Rough figures, taken from calculations and perturbed at random

Compound  Symmetry  Case  Method  Remark  Result
polar orthorhombic HfO2  -  vacancy on the Hf site  approximate HSE06  v_Hf(0) can rearrange into a lower defect; the host may rearrange around v_Hf(0); the host may rearrange around v_Hf(-1); v_Hf can rearrange into a lower defect  transition level above valence band (0/-1) 2.21 eV
beta-Ga2O3  C2/m  C occupying one O site adjacent to C occupying one O site  approximate HSE06  -  transition level for +2/+1 relative to the VBM 2.62 eV
wurtzite GaN  P63mc  C substituting for Ga paired with Ca replacing a Ga atom  approximate HSE06  -  neutral-state association energy 4.52 eV
α-Al2O3  -  Ca on Al's site next to Cl on O's site  approximate HSE06  -  stabilization energy of the pair in Ca_Al(0) + Cl_O(+1) → Ca_Al–Cl_O(+1) 1.19 eV
cubic In2O3  -  N substituting for O immediately neighbouring Si substituting for In  approximate HSE06  -  pair binding energy for a Fermi level at the conduction band's bottom 0.42 eV
monoclinic ZrO2  -  N at an O site next to Si in place of one Zr atom  approximate HSE06  -  complex binding energy with E_F at mid-gap 0.5 eV
hexagonal GeO2  -  nitrogen in place of one oxygen atom paired with a H_i interstitial  approximate HSE06  -  neutral-state association energy 4.76 eV
h-BN  -  magnesium substituting for boron beside beryllium replacing a boron atom  approximate HSE06  the host may rearrange around Be_B–Mg_B(+1); Be_B–Mg_B(0) has rearranged away from the named sites  (+1/0) level measured from the valence band maximum 0.21 eV
hexagonal La2O3  -  nearest-neighbour configuration of Ge on the La sublattice and a single O vacancy  approximate HSE06  -  binding energy (positive if they attract) (Ge_La(-3) + v_O(0) → Ge_La–v_O(-3)) 1.77 eV
diamond cubic Si  Fd-3m  Ge on Si's site next to interstitial C  approximate HSE06  -  binding energy (attraction positive) for Ge_Si(0) + C_i(0) → Ge_Si–C_i(0) 0 eV
HfZrO4  Pc  Sc on Hf's site next to Sr on Hf's site, an ordered alloy  approximate HSE06  -  -1/-3 level, VBM-referenced 1.42 eV
4H-SiC  -  F substituting for C paired with Sc in place of one Si atom  approximate HSE06  -  E(0/-1) − E_VBM 2.74 eV